Surrogate-model predictions

crystal; functional; remark; result
cubic TiRu(110)/rhombohedral Ca₂PI(0001) interface; estimated r2SCAN+rVV10; this method failed a lab check: work of separation; work of interfacial separation 0.6 J/m^2
sillenite Bi₁₂GeO₂₀(100)/orthorhombic K₂PtS₂(001) interface; estimated r2SCAN+rVV10; -; work of interfacial separation 0.5 J/m^2
hexagonal Cr₂AlC(0001)/orthorhombic SrCO₃(100) interface; estimated r2SCAN+rVV10; this method failed a lab check: work of separation; work of interfacial separation 1.3 J/m^2
Ir(001) on TaSi2(11−21) (C40 structure); estimated r2SCAN+rVV10; this method has passed no lab check, and failed one on pairs that react; work of separation (WoS) 5.3 J/m^2
Pm-3m ZrRu(100) on P4/mbm Hf3Ge2(111); estimated r2SCAN+rVV10; -; work of interfacial separation 4.9 J/m^2
rhombohedral Ti₅Al₂C₃(0001)/monoclinic LaNbO₄(110) interface; estimated r2SCAN+rVV10; this method failed a lab check: work of separation; work of interfacial separation 1.6 J/m^2
orthorhombic YGe₃(010)/monoclinic Ni₃Sn₄(100) interface; estimated r2SCAN+rVV10; -; work of interfacial separation 2.7 J/m^2
tetragonal TaAs(103)/hexagonal La(0001) interface; estimated r2SCAN+rVV10; -; work of interfacial separation 2.6 J/m^2
hexagonal Cd(0001)/B2 TiRe(100) interface; estimated r2SCAN+rVV10; -; work of interfacial separation 2.8 J/m^2
orthorhombic PtGe₂(101)/hexagonal WN(10-10) interface; estimated r2SCAN+rVV10; -; work of interfacial separation 1.4 J/m^2
P63mc ZnO(10-10) on Pnma SrCaSn(100); estimated r2SCAN+rVV10; -; work of interfacial separation 1.7 J/m^2
tetragonal Sr₂TiO₄(001)/fluorite ThO₂(110) interface; estimated r2SCAN+rVV10; -; work of interfacial separation 1.6 J/m^2
Pnna GeAsSe(001) on Fm-3m NaI(100); estimated r2SCAN+rVV10; -; work of interfacial separation 0.2 J/m^2
cubic BaS(100)/orthorhombic BaBr₂(100) interface; estimated r2SCAN+rVV10; -; work of interfacial separation 0.3 J/m^2
tetragonal NbAs(103)/fcc Ag(100) interface; estimated r2SCAN+rVV10; -; work of interfacial separation 1.7 J/m^2
tetragonal MoO₂(101)/cubic CuBr(110) interface; estimated r2SCAN+rVV10; this method failed a lab check: work of separation; work of interfacial separation 0.5 J/m^2
bcc W(110)/CdSb-type ZnAs(010) interface; estimated r2SCAN+rVV10; this method failed a lab check: work of separation; work of interfacial separation 2.8 J/m^2
cubic Rb₂S(111)/tetragonal BaTe₃(101) interface; estimated r2SCAN+rVV10; -; work of interfacial separation 0.3 J/m^2
CsCl-type NdCd(110)/hexagonal VB₂(10-12) interface; estimated r2SCAN+rVV10; -; work of interfacial separation 3 J/m^2
Fm-3m Co2MnGa(100) on P-43m Cu3TaS4(100); estimated r2SCAN+rVV10; this method failed a lab check: work of separation; work of interfacial separation 1.7 J/m^2
γ′-Cu₃Al(001)/rhombohedral NiS(10-11) interface; estimated r2SCAN+rVV10; -; work of interfacial separation 2 J/m^2
Imma BaAg2(011) on R-3 La4Ti3O12(0001); estimated r2SCAN+rVV10; this method failed a lab check: work of separation; work of interfacial separation 1 J/m^2
cubic LaPt₂(111)/L12 NbIr₃(110) interface; estimated r2SCAN+rVV10; -; work of interfacial separation 4.2 J/m^2
cubic Mo₃Ge(110)/zinc-blende BeTe(110) interface; estimated r2SCAN+rVV10; this method failed a lab check: work of separation; work of interfacial separation 2.1 J/m^2